Learned estimates of DFT results for possibly hypothetical materials (not first-principles results)

- TbNiSiAs2 [P4/nmm, no. 129]: ML-r2SCAN meta-GGA bulk elastic modulus 110 GPa
- Mg6IrZn12 [R-3, no. 148]: ML-r2SCAN meta-GGA bulk elastic modulus 75 GPa
- K2GaAs2 [P21/c]: ML-r2SCAN+rVV10 bulk elastic modulus 21.3 GPa
- MgCd2S3O [I-42d]: ML-r2SCAN+U bulk elastic modulus 61 GPa
- V3WTe7Se [R3m, no. 160]: ML-r2SCAN meta-GGA bulk elastic modulus 27.6 GPa
- Cu5Mn [P-62m, no. 189]: ML-r2SCAN meta-GGA bulk elastic modulus 145 GPa
- Sc6Cu5Au [Cmmm, no. 65]: ML-r2SCAN meta-GGA bulk elastic modulus 99 GPa
- Ba2Ir5C3 [P4/mbm]: ML-r2SCAN meta-GGA bulk elastic modulus 154 GPa